Surrogate-model predictions

Within ML-predicted HSE06, a nearest-neighbor pair of Zn in place of one In atom and Cl substituting for O in bixbyite In2O3 in Ia-3 is found to have a binding energy (attraction positive) for Cl_O(+1) + Zn_In(-1) → Cl_O–Zn_In(0) of 1.1 eV.
Nb on Hf's site next to W on Hf's site in monoclinic HfO2 was studied in ML-predicted HSE06, where its binding energy (Fermi level at mid-gap) equals -0.11 eV.
A vacancy on the N sublattice paired with interstitial C at nearest-neighbour distance in wurtzite GaN in P63mc was studied in ML-predicted HSE06, where its energy released by the reaction v_N(+1) + C_i(+2) → v_N–C_i(+3) equals 0.58 eV.
A complex of Ge on the C site and the C vacancy in diamond was studied in estimated HSE06, where its energy lowering upon pairing, Ge_C(0) + v_C(0) → Ge_C–v_C(0) equals 6.32 eV.
The 1NN complex of the H_i defect with the Ti_Zr substitutional defect in Hf0.5Zr0.5O2 in hafnia's polar orthorhombic form, with Hf and Zr in alternate (001) planes was studied in ML-HSE06, where its pair binding energy at total charge 0 equals 0.47 eV.
Within surrogate hybrid DFT (HSE06), a pair made of an interstitial vanadium atom and a substitutional P dopant in silicon is found to have a binding energy Eb (energy released on pairing) for (P_Si–vanadium_i)^0 formed from P_Si^+ + vanadium_i^0 + e⁻ of 0.51 eV.
Co at an interstitial site with F on the C sublattice as its nearest neighbour in 4H-SiC in P63mc was studied in estimated HSE06, where its charge-conserving binding energy for F_C(-1) + Co_i(0) → F_C–Co_i(-1) equals 2.41 eV.
Within surrogate HSE06, a vacancy of O next to interstitial Li in wurtzite ZnO in P63mc is found to have a binding energy (positive if they attract) (v_O(+2) + Li_i(+1) → v_O–Li_i(+3)) of -0.88 eV.
A complex of an interstitial Cu atom and Re substituting for Al at nearest-neighbour separation in α-Al2O3 was studied in ML-predicted HSE06, where its binding energy (positive if they attract) (Re_Al(0) + Cu_i(+1) → Re_Al–Cu_i(+1)) equals 0.78 eV.
The C_O substitutional defect directly beside a single La atom replacing Ga in β-Ga2O3 was studied in surrogate HSE06, where its binding energy (positive if they attract) (C_O(+1) + La_Ga(0) → C_O–La_Ga(+1)) equals 0.55 eV.
The first-neighbour pair formed by an interstitial K atom and a vacancy left by a missing Sc atom in cubic Sc2O3 was studied in ML-estimated HSE06, where its binding energy (positive if they attract) (Fermi level at mid-gap) equals 2.41 eV.
Interstitial copper beside sulfur substituting for arsenic in CuAu-I ordered InGaAs2 in P-4m2 (an ordered alloy) was studied in surrogate HSE06, where its stabilization energy of the pair in S_As(+1) + Cu_i(+1) → S_As–Cu_i(+2) equals -0.34 eV.
Within surrogate HSE06, Fe on Si's site next to interstitial O in β-Si3N4 is found to have a complex binding energy for total charge -1 of 0.57 eV.
Within ML-predicted HSE06, a P_Te substitution next to W on the Cd site in zinc-blende CdTe is found to have a complex binding energy, P_Te(-1) + W_Cd(+1) → P_Te–W_Cd(0) of 0.56 eV.
Within ML-HSE06, substitutional tellurium on the oxygen sublattice beside a Sr_In substitution in InGaZnO4 in P2/m (an ordered alloy) is found to have a binding energy associated with Sr_In(0) + Te_O(+4) → Sr_In–Te_O(+4) of 1.96 eV.
A P_S substitution paired with interstitial F in bulk 2H-MoS2 was studied in estimated HSE06, where its binding energy of the pair in charge state -2 equals -0.27 eV.